Machine-learning estimates for real and hypothetical materials:

When As10Nb90 metallic glass is calculated with ML-r2SCAN+rVV10 (remark: a learned potential made the glass), the material density is 8.12 g cm⁻³.

When a-SiO2-P2O5-Al2O3 (molar ratio 78:18.9:3) is calculated with ML-r2SCAN+rVV10 (remark: a learned potential made the glass), the material density is 2.32 g cm⁻³.

When a-Si0.67B0.33O1.12N0.48 is calculated with ML-r2SCAN+rVV10 (remark: a learned potential made the glass), the material density is 2.29 g cm⁻³.

We ran ML-r2SCAN+rVV10 on amorphous In43Sn31Zn22W4 oxide (remark: a learned potential made the glass) and found that its material density is 6.63 g cm⁻³.

When a-MgO-Bi2O3 (molar ratio 90.7:9.3) is calculated with ML-r2SCAN+rVV10 (remark: a learned potential made the glass), the material density is 4.53 g cm⁻³.

When amorphous Al29Hf27Sr27Si17 oxynitride with 50% N is calculated with ML-r2SCAN+rVV10 (remark: a learned potential made the glass), the material density is 5.39 g cm⁻³.

We ran ML-r2SCAN on Mo81B10Hf9 metallic glass (remark: a learned potential made the glass) and found that its material density is 10.11 g cm⁻³.

When a-ZnO-Ga2O3-Al2O3 (molar ratio 69.3:15.7:15) is calculated with ML-r2SCAN+rVV10 (remark: a learned potential made the glass), the material density is 4.78 g cm⁻³.

When a-La2O3-Bi2O3-SiO2 (molar ratio 69.7:13.8:16.5) is calculated with ML-r2SCAN+rVV10 (remark: a learned potential made the glass), the material density is 6.39 g cm⁻³.

When a-In2O3-Ta2O5-ZnO (molar ratio 70.1:16.8:13.1) is calculated with ML-r2SCAN+rVV10 (remark: a learned potential made the glass), the material density is 7.17 g cm⁻³.

When amorphous Hf74C26 oxynitride with 30% N is calculated with ML-r2SCAN+rVV10 (remark: a learned potential made the glass), the material density is 8.60 g cm⁻³.

We ran ML-r2SCAN+rVV10 on amorphous Si45Mg42B13 oxynitride with 27% N (remark: a learned potential made the glass) and found that its material density is 2.74 g cm⁻³.

When a-Se47Ge28Te25 is calculated with ML-r2SCAN+rVV10 (remark: a learned potential made the glass), the material density is 4.59 g cm⁻³.

When a-Fe67B23Ta5N5 is calculated with ML-r2SCAN (remark: a learned potential made the glass), the material density is 8.01 g cm⁻³.

When amorphous Al86Zr14 oxynitride with 12% N is calculated with ML-r2SCAN+rVV10 (remark: a learned potential made the glass), the material density is 3.56 g cm⁻³.

When amorphous La58Co19Mo10Si13 is calculated with ML-r2SCAN (remark: a learned potential made the glass), the material density is 6.49 g cm⁻³.

We ran ML-r2SCAN+rVV10 on amorphous B57Sn43 oxide (remark: a learned potential made the glass) and found that its material density is 4.30 g cm⁻³.

When a-Se69Sb14Ge10Ag7 is calculated with ML-r2SCAN+rVV10 (remark: a learned potential made the glass), the material density is 4.97 g cm⁻³.

We ran ML-r2SCAN+rVV10 on amorphous Sb24S60Te16 (remark: a learned potential made the glass) and found that its material density is 4.03 g cm⁻³.

When amorphous Si76Hf19Al5 oxide is calculated with ML-r2SCAN+rVV10 (remark: a learned potential made the glass), the material density is 3.37 g cm⁻³.

We ran ML-r2SCAN+rVV10 on a-BaO-HfO2-Al2O3 (molar ratio 50.6:34.5:14.9) (remark: a learned potential made the glass) and found that its material density is 5.89 g cm⁻³.

When a-SnO2-ZnO-TiO2-In2O3 (molar ratio 57.7:21.6:17.5:3.1) is calculated with ML-r2SCAN+rVV10 (remark: a learned potential made the glass), the material density is 6.08 g cm⁻³.

When a-Zr55Si45 is calculated with ML-r2SCAN (remark: a learned potential made the glass), the material density is 5.49 g cm⁻³.

We ran ML-r2SCAN+rVV10 on a-Se63Sb23Si14 (remark: a learned potential made the glass) and found that its material density is 4.39 g cm⁻³.